Estimates from a network trained on simulations for known or invented materials (not simulated directly)

When Ca4HgO5 (space group C2/m, monoclinic) is calculated with ML-GW (G0W0 from r²SCAN), the predicted bandgap is 3.56 eV.
We ran ML-HSE06 on Cs2Ca3Cl8 (space group C2/m, monoclinic) and found that its predicted bandgap is 6.68 eV.
We ran ML-HSE06 on Rb3KZn2Pb2 (space group Pm) and found that its predicted bandgap is 0.54 eV.
We ran ML-HSE06 on Rb2AgLu3F12 (space group P-1, triclinic) and found that its predicted bandgap is 5.29 eV.
We ran ML-HSE06 on Ce2Mn6TlO5F15 (space group C2/m, monoclinic) and found that its predicted bandgap is 0.49 eV.
When Ba6Sc2Al4O15 (space group Cmcm) is calculated with ML-G0W0 with spin-orbit coupling, the predicted bandgap is 6.18 eV.
When NaCu3Ti2Ta2O12 (space group Pn-3, cubic) is calculated with ML-HSE06, the predicted bandgap is 0.00 eV.
We ran ML-HSE06 on HgCe2NiS5 (space group I4/mcm, tetragonal) and found that its predicted bandgap is 0.78 eV.
When HfSnO4 (space group I4_1/amd, tetragonal) is calculated with ML-G0W0 with spin-orbit coupling, the predicted bandgap is 4.75 eV.
We ran ML-HSE06 on HgZn15Fe2Al2S16Cl12 (space group P2) and found that its predicted bandgap is 2.33 eV.
When LiPr2LuSi2O8F2 (space group P2_1, monoclinic) is calculated with ML-HSE06 (remark: 4f levels left out), the predicted bandgap is 6.73 eV.
When SrHf(CN2)3 (space group R3, rhombohedral) is calculated with ML-HSE06, the predicted bandgap is 4.49 eV.
When AgRuF4 (space group Immm, orthorhombic) is calculated with ML-HSE06, the predicted bandgap is 2.20 eV.
We ran ML-HSE06 on Rb6CoCl8 (space group Fm-3m, cubic) and found that its predicted bandgap is 4.39 eV.
We ran ML-HSE06 on Ca3Sc2HfAs6 (space group C2/m, monoclinic) and found that its predicted bandgap is 0.00 eV.
We ran ML-HSE06 on Li6CdGeNb2Te2Se8 (space group P2_1, monoclinic) and found that its predicted bandgap is 1.94 eV.
We ran ML-HSE06 on MnGa(SbO4)2 (space group C2, monoclinic) and found that its predicted bandgap is 2.53 eV.
We ran ML-HSE06 on RbNa2PuBr6 (space group P6322) and found that its predicted bandgap is 3.59 eV.
We ran ML-HSE06 on Mg3In3N5 (space group P1, triclinic) and found that its predicted bandgap is 1.41 eV.
We ran ML-HSE06 on K2CuB (space group Cmcm, orthorhombic) and found that its predicted bandgap is 0.19 eV.
We ran ML-HSE06 on Rb2Os2PaS4 (space group C2/m) and found that its predicted bandgap is 0.00 eV.
When K2CuMnSe4 (space group Fddd, orthorhombic) is calculated with ML-HSE06, the predicted bandgap is 0.00 eV.
We ran ML-HSE06 on Mn5O9Ca (space group P1, triclinic) and found that its predicted bandgap is 1.67 eV.
We ran ML-HSE06 on RbLiSnSe2 (space group C2/m) and found that its predicted bandgap is 1.85 eV.